Rough figures, taken from calculations and perturbed at random.

We report the approximate r2SCAN meta-GGA vacancy formation energy for the nickel–vacancy pair moving on the rhodium sublattice in fcc elemental rhodium as about 2.45 eV.
In the case of a Ni (001)/In₂O₃ (110) (bixbyite type) stack, the electron barrier from approximate r2SCAN+rVV10 with HSE06 band edges is about -0.13 eV.
We report the approximate HSE06 hybrid DFT binding energy (positive if they attract) (between neutral defects) for a lithium–yttrium defect pair (Liᵢ–Y_Hf) in monoclinic hafnium(IV) oxide (P2₁/c) as about 5.11 eV.
Modelling a carbon–carbon defect pair (C_S–C_S) in molybdenite (moly disulfide) (P6₃/mmc) with approximate HSE06 hybrid DFT, one finds that the binding energy (positive if they attract) (between neutral defects) is about 0.26 eV.
For reference, the approximate r2SCAN meta-GGA segregation energy (from the interior of Al0.25Ga0.75N) for silicon sitting on aluminum or gallium sites where the Al₀.₂₅Ga₀.₇₅N layer meets the underlying GaN(0001) (incorporated dose: 0.95x10^14 at/cm2) is about -0.1 eV.
Note that the approximate r2SCAN meta-GGA migration barrier (within the (0 0 1) plane) for silicon hopping between interstitial positions in bulk 2H-tungsten(IV) sulfide (charge state 0) is 0.72 eV.
We consider the W₂B/F-terminated diamond (110) interface (remark: this method failed its lab check), for which the approximate r2SCAN with HSE06 band edges hole barrier is 4.1 eV.
Evaluating the binding energy (positive if they attract) (between neutral defects) for a carbon–carbon defect pair (C_N–C_N) in β-trisilicon tetranitride (P6₃/m) with approximate HSE06 hybrid DFT gives about 2.04 eV.
Approximate r2SCAN+rVV10 with HSE06 band edges predicts the conduction offset (film less substrate) for Fd-3m Ge(110) on P41212 MgAs4(100) to be -0.3 eV.
The migration barrier (in all three dimensions) that approximate r2SCAN meta-GGA assigns to H migration by the interstitial mechanism in C (Fd-3m, diamond-cubic, charge -1) is 2.60 eV.
In approximate HSE06 hybrid DFT, the binding energy (positive if they attract) (between neutral defects) associated with S on O's site next to a vacancy of Zn in wurtzite ZnO (P63mc) (remark: S_O–v_Zn can rearrange into a lower defect) is 2.18 eV.
The upper bound on the migration barrier (in all three dimensions) that approximate r2SCAN meta-GGA assigns to S migration by the vacancy mechanism in LiTaO3 (R3c, rhombohedral, on O's site, paired with a vacancy of O, charge +2) (remark: The lowest form's or the saddle's largest moves, in the smaller cell and then in HSE06, add up to over 0.8 Å, so HSE06's value is less sure) is 1.9 eV.
In the case of a vacancy–zirconium defect pair (V_Hf–Zr_Hf) in hafnium(IV) oxide (Pca2₁) (remark: Zr_Hf–v_Hf(-4) may not be converged; Zr_Hf–v_Hf can rearrange into a lower defect; v_Hf(-4) may not be converged; v_Hf can rearrange into a lower defect), the binding energy (positive if they attract) (Fermi level at mid-gap) from approximate HSE06 hybrid DFT is about 0.11 eV.
Entry for a Pb (111)/rock salt-structured HfC (001) stack: approximate r2SCAN+rVV10 work of separation = 1.03 J/m².
System: a hydrogen–vacancy defect pair (Hᵢ–V_Si) in β-trisilicon tetranitride (P6₃/m) (remark: the host may rearrange around v_Si–H_i(0); the host may rearrange around v_Si–H_i(-1)); functional: approximate HSE06 hybrid DFT; transition level above valence band (0/-1): 0.88 eV.
Turning to Sb for Si in plane 2 (site 4, with 3 Ti and 2 Si as neighbours) at a contact of amorphous Ti0.50Si0.50 on Si, sample 11, the approximate r2SCAN (VASP, relaxed, k points: 4, spin orbit: False) shift of the electron barrier amounts to 0.04 eV.
[approximate r2SCAN+rVV10 with HSE06 band edges] The electron barrier from the lower sheet into the upper for HfS3 on GaS is -0.7 eV.
The approximate r2SCAN meta-GGA prediction for the transition level above valence band (+2/+1) of a pair made of a vanadium atom occupying a silicon lattice site and a phosphorus atom occupying a silicon lattice site in 4H-carborundum is 0.36 eV.
